Estimated by a model fitted to DFT

crystal  symmetry  case  theory  result
HfSiO4  I41/amd  nearest-neighbour configuration of Cl occupying one O site and Ga on the Si sublattice  ML-predicted HSE06  association energy for Cl_O(-1) + Ga_Si(-1) → Cl_O–Ga_Si(-2) 0.54 eV
ZB GaAs  -  Sb on Ga's site next to Si on Ga's site  estimated HSE06  binding energy (positive if they attract) (Sb_Ga(+2) + Si_Ga(+1) + 2 e⁻ → Sb_Ga–Si_Ga(+1)) -0.26 eV